Approximate values from a learned model for known or invented materials

Within ML-r²SCAN+rVV10, monoclinic YLaSe3 [P2_1/m, No. 11] is found to have a specific heat capacity at constant volume cV (T = 298 K) of 0.259 J/g·K.
MnP2O4 [P42/mbc] was studied in ML-r²SCAN+U, where its first-moment Debye temperature equals 832 K.
tetragonal Zr2MoPt [P4/mmm, No. 123] was studied in ML-r²SCAN, where its reflectance at 650 nm equals 57.7 %.
Within ML-r²SCAN+rVV10, orthorhombic CsSmSiS4 [P2_12_12_1, No. 19] is found to have a C33 of 45 GPa.
Within ML-r²SCAN+rVV10 shifted to the HSE06 gap, tetragonal AsOF3 [P-42_1m, No. 113] is found to have a direct absorption edge (α = 10 μm⁻¹) of 7.01 eV.
orthorhombic Sc6InGa5 [Immm, No. 71] was studied in ML-r²SCAN, where its reflectance at 650 nm equals 59.5 %.
rhombohedral La3Rh7Sn2 [R-3m, No. 166] was studied in ML-r²SCAN, where its real permittivity ε′ at 633 nm equals -6.0.
Within ML-r²SCAN with spin–orbit coupling, monoclinic Li2KI3 [Cc, No. 9] is found to have a coefficient α of the SOC-induced valence-band spin splitting of 0.0937 eV Å.
Within ML-r²SCAN+U shifted to the HSE06 gap, monoclinic SrCaFeF7 [P2/c, No. 13] is found to have an estimated absorption onset energy minus bandgap of 0.106 eV.
tetragonal BaLa3Zn2 [P4mm, No. 99] was studied in ML-r²SCAN, where its interband imaginary permittivity ε″ at 1 eV equals 38.2.
triclinic Ag5(AsO4)Te [P-1, No. 2] was studied in ML-r²SCAN shifted to the HSE06 gap, where its static electronic birefringence equals 0.176.
trigonal Ni2InGa2 [P-3m1, No. 164] was studied in ML-r²SCAN, where its binding energy per atom relative to free atoms (SOC included) equals 3.62 eV atom⁻¹.
Within ML-r²SCAN, Co3Ba2S2 [R-3m] is found to have a zero-point energy of 31.1 meV/atom.
Within ML-r²SCAN, tetragonal BiCuRhO6 [P4mm, No. 99] is found to have a C13 of 120 GPa.
Within ML-r²SCAN+rVV10, monoclinic YbAlTl8Ge3Pb3S16 [P2_1/c, No. 14] (absolute temperature 300 K) is found to have a CV/V of 1.50 MJ/(m³ K).
C9H16N2O7S [P21] was studied in ML-r²SCAN+rVV10, where its volume equals 8.62 Å³/atom.